Machine-learning estimates, not calculations

InP (space group F-43m), Pd migration by the interstitial mechanism, zinc-blende, charge +1 by ML-DFT-r2SCAN => migration barrier 0.48 eV
alpha-quartz silicon dioxide (space group P3_221), Zn_Si-K_i associate by ML-DFT-HSE06 => binding energy (positive if they attract) (Zn_Si(0) + K_i(+1) → Zn_Si–K_i(+1)) 1.08 eV
beta-trisilicon tetranitride, C_N-Lu_Si associate by ML-predicted DFT-HSE06 => binding energy (positive if they attract) (C_N(+1) + Lu_Si(0) → C_N–Lu_Si(+1)) 0.78 eV
4H-carborundum, Be_Si-N_i associate by ML-predicted DFT-HSE06 => binding energy (positive if they attract) (Be_Si(-2) + N_i(0) → Be_Si–N_i(-2)) 0.95 eV
theta-Al2O3 (space group C2/m), In on Al's site next to interstitial Na by surrogate DFT-HSE06 => binding energy (positive if they attract) (Fermi level at the valence band's top) 0.03 eV
cobalt disilicide (CoSi2) (space group Fm-3m), vacancy-assisted diffusion of substitutional Zr on Si sites, fluorite-type by ML-DFT-r2SCAN => migration barrier 2.1 eV
zinc-blende SiGe (space group F-43m), Al on Si's site next to F on Si's site, an ordered alloy by estimated DFT-HSE06 (remark: shallow levels aren't counted) => transition level above valence band (+1/0) 0.41 eV
wurtzite zinc(II) oxide (space group P6_3mc), N_O-Zr_Zn associate by surrogate DFT-HSE06 (remark: shallow levels aren't counted) => transition level above valence band (+2/+1) 0.06 eV
elemental silicon-I, Au_Si-Pt_Si associate by estimated DFT-HSE06 => binding energy (positive if they attract) (between neutral defects) 1.48 eV
carbon (C) (space group Fd-3m), P_C-Na_i associate by ML-predicted DFT-HSE06 (remark: shallow levels aren't counted) => transition level above valence band (+2/+1) 3.24 eV
wurtzite gallium(III) nitride, Si_Ga-C_i associate by ML-predicted DFT-HSE06 => binding energy (positive if they attract) (Si_Ga(+1) + C_i(+2) → Si_Ga–C_i(+3)) -0.93 eV
dicopper oxide (Cu2O) (space group Pn-3m), Ga_O-H_i associate by ML-estimated DFT-HSE06 (remark: shallow levels aren't counted) => transition level above valence band (+2/0) 0.82 eV
wurtzite aluminium nitride (space group P6_3mc), La_Al-Mo_Al associate by ML-DFT-HSE06 => binding energy (positive if they attract) (between neutral defects) 0.3 eV
zinc-blende GaAs (space group F-43m), In on Ga's site next to interstitial O by ML-DFT-HSE06 => binding energy (positive if they attract) (between neutral defects) -0.05 eV
c-indium sesquioxide, As_O-Zn_In associate by surrogate DFT-HSE06 (remark: shallow levels aren't counted) => transition level below conduction band (+2/0) 0.39 eV
diamond-cubic germanium (space group Fd-3m), B_Ge-O_Ge associate by estimated DFT-HSE06 (remark: shallow levels aren't counted) => transition level above valence band (+1/0) 0.38 eV
m-hafnium dioxide, Mo_Hf-O_i associate by estimated DFT-HSE06 (remark: shallow levels aren't counted) => transition level above valence band (+2/0) 1.73 eV
Pt (space group Fm-3m), Na migration by the vacancy mechanism, fcc, on Pt's site, paired with a vacancy of Pt by ML-estimated DFT-r2SCAN => migration barrier 1.74 eV
rock-salt magnesia, Fe_Mg-Sn_Mg associate by ML-predicted DFT-HSE06 (remark: shallow levels aren't counted) => transition level above valence band (-1/-2) 6.34 eV
2H-WSe2 (space group P63/mmc), B on W's site next to La on W's site by estimated DFT-HSE06 => binding energy (positive if they attract) (B_W(0) + La_W(+1) → B_W–La_W(+1)) 1.59 eV
sphalerite-type cadmium(II) telluride, Li_Cd-S_Te associate by estimated DFT-HSE06 => binding energy (positive if they attract) (between neutral defects) 0.21 eV
zirconium oxide (ZrO2) (space group P4_2/nmc), migration of the In interstitial, tetragonal, singly positive by ML-DFT-HSE06 => migration barrier 1.25 eV
ordered Hf0.5Zr0.5O2 (space group Pc), V_Hf-V_Zr associate, an ordered alloy by ML-estimated DFT-HSE06 => binding energy (positive if they attract) (Fermi level at the host's own trapped hole's level) 1.33 eV
cubic yttrium(III) oxide, N_O-P_O associate by ML-predicted DFT-HSE06 => binding energy (positive if they attract) (N_O(0) + P_O(+1) → N_O–P_O(+1)) 2.14 eV
CuAu-I ordered In0.5Ga0.5As, Mg_In-Ga_i associate, an ordered alloy by ML-DFT-HSE06 => binding energy (positive if they attract) (Mg_In(-1) + Ga_i(+3) → Mg_In–Ga_i(+2)) 1.54 eV
cubic gallium(III) phosphide, Al_Ga-Cu_Ga associate by ML-estimated DFT-HSE06 => binding energy (positive if they attract) (between neutral defects) 0.04 eV
indium gallium zinc oxide (InGaZnO4) (space group P2/m), Cd_Zn-Y_Ga associate, an ordered alloy by ML-predicted DFT-HSE06 => binding energy (positive if they attract) (Fermi level at the conduction band's bottom) 0.05 eV